Surrogate-model predictions for possibly hypothetical materials.

ML-r²SCAN run on monoclinic Li16In3SbO14 in C2, monoclinic, calculated at 300 K finished: phonon thermal conductivity of the isotopically pure crystal = 3.20 W/(m K)
ML-r2SCAN+rVV10 run on glassy Al0.42Y0.31Zr0.27O1.42N0.14 (remark: a learned potential made the glass) finished: mass density = 4.53 g cm⁻³
ML-r2SCAN with HSE06's shift run on amorphous Ga64Ge25Au11 oxide (remark: a learned potential made the glass; this method failed a lab check) finished: estimated Eg (Tauc) = 3.46 eV
ML-r2SCAN+rVV10 with HSE06 band edges run on Fm-3m LuN(100) on P4/mmm K2PtCl4(201) finished: valence band offset ΔEv (positive if lower in the substrate) = 2.30 eV
ML-r²SCAN run on tetragonal Li3Cu13(113) surface in P4/mmm, tetragonal finished: surface energy γ = 1.38 J/m²
ML-r2SCAN+rVV10 run on glassy HfO2-TiO2-Y2O3 (molar ratio 76.3:16.1:7.5) (remark: a learned potential made the glass) finished: elastic modulus (E) = 142 GPa
ML-r2SCAN+rVV10 run on orthorhombic CdAlAsSe in Pmm2, orthorhombic finished: effective hole mass = 0.43 m0
ML-r2SCAN+rVV10 with HSE06 band edges run on OsAl2(001)/Ca2TiO4(001) [I4/mmm] junction finished: valence band offset ΔEv (positive if lower in the substrate) = 3.09 eV
ML-r²SCAN run on Sm8V8BiSb8Pd7 in P-62m finished: heat of formation = -0.82 eV/atom
ML-r2SCAN+U run on hexagonal Y2Cu3O6 in P6/mmm, hexagonal finished: estimated Eg = 0.04 eV
ML-r²SCAN run on monoclinic LaAuO3 in C2/m, monoclinic finished: electronic contribution to the dielectric constant = 5.40
ML-HSE06 on a learned potential's paths run on orthorhombic La2Se3 in Fddd, orthorhombic, La interstitial migration, ion charge: 3, path: the easiest finished: migration barrier = 1.63 eV